Estimated by a model fitted to DFT

crystal, theory, remark, work of separation W_sep [J m⁻²]
LaPd3(100) on top of MgF2(100), ML-estimated r2SCAN+rVV10, this method failed a lab check: work of separation, 0.55
LaZn5(0001) on top of SiC2N4(111), ML-estimated r2SCAN+rVV10, this method failed a lab check: work of separation, 1.34
Er(10-10) on top of Ti3Ge(101), ML-estimated r2SCAN+rVV10, -, 2.88
Nb2O5(111) covered by Mg(0001), ML-estimated r2SCAN+rVV10, this method failed a lab check: a work of adhesion's change between two substrates, 1.47
Ir4Si5(001) on top of tetragonal BaTiO3(100), ML-estimated r2SCAN+rVV10, this method failed a lab check: work of separation, 2.09
Ta2N(0001) on top of CaHBr(001), ML-estimated r2SCAN+rVV10, this method failed a lab check: work of separation, 0.25
I4/mmm In(110) on I4/mmm TaNi2(001), ML-estimated r2SCAN+rVV10, -, 2.93
rhombohedral Al2O3(0001) on top of LaYO3(001), ML-estimated r2SCAN+rVV10, -, 2.12
AlF3(10-11) on top of Si2N2O(100), ML-estimated r2SCAN+rVV10, -, 2.55
Nb2GaC(0001) on top of NaF(100), ML-estimated r2SCAN+rVV10, this method failed a lab check: work of separation, 0.38
TiRu(110) on top of Pd(111), ML-estimated r2SCAN+rVV10, -, 4.97
TaC(100) on top of Li2AgSb(110), ML-estimated r2SCAN+rVV10, this method failed a lab check: work of separation, 1.16
In(101) on top of Ba2ZnBi2(110), ML-estimated r2SCAN+rVV10, this method failed a lab check: work of separation, 0.81
TaN(11-20) [P-6m2] on top of TiN(100), ML-estimated r2SCAN+rVV10, -, 3.39
Ba2SnO4(001) on top of Sr2Ge(001), ML-estimated r2SCAN+rVV10, -, 0.84
TiN(001) on TiSi-ended Ti5Si3(10−11) (Mn5Si3 structure), ML-estimated r2SCAN+rVV10, "this method has passed no lab check, and failed one on pairs that react", 1.85
TiB(001) on top of SrHBr(001), ML-estimated r2SCAN+rVV10, this method failed a lab check: work of separation, 0.69
YZn(100) on top of NbIr(100), ML-estimated r2SCAN+rVV10, -, 4.28
RuSi(110) covered by Sr(001), ML-estimated r2SCAN+rVV10, "this method has passed no lab check, and failed one on pairs that react", 1.77
Fm-3m CoSi2(111) on P63/mmc AlTi4N3(0001), ML-estimated r2SCAN+rVV10, -, 4.52
BaO2(001) on top of TlAlF4(001), ML-estimated r2SCAN+rVV10, -, 0.26
Fm-3m ScSb(100) on P-4m2 CdZnTe2(001) [zincblende (100)], ML-estimated r2SCAN+rVV10, this method failed a lab check: work of separation, 0.47
Re(0001) on top of InN(0001)B, ML-estimated r2SCAN+rVV10, this method failed a lab check: work of separation, 3.53
Hf3AlN(001) on top of Fe3Al2Si4(001), ML-estimated r2SCAN+rVV10, -, 3.65
V2MoO8(010) on top of BaMg2Sb2(0001), ML-estimated r2SCAN+rVV10, -, 1.73
Ca4Sb2O(001) on top of MgSb2O6(100), ML-estimated r2SCAN+rVV10, -, 1.2
HoHg(111) on top of Ba5Sb4(201), ML-estimated r2SCAN+rVV10, this method failed a lab check: work of separation, 1.54
P4/mbm Mo3B2(100) on Fm-3m PbSe(100), ML-estimated r2SCAN+rVV10, this method failed a lab check: work of separation, 2.67
InTaO4(110) on top of Cu2O(110), ML-estimated r2SCAN+rVV10, -, 1.18
Fd-3m Bi2Ir2O7(111) on P63/mmc BN(0001), ML-estimated r2SCAN+rVV10, this method failed a lab check: work of separation, 0.53
P4/nmm ThOS(001) on R-3 CaMgC2O6(21-34), ML-estimated r2SCAN+rVV10, -, 0.66
ScB12(110) on top of Sr3SiO(100), ML-estimated r2SCAN+rVV10, this method failed a lab check: work of separation, 1.95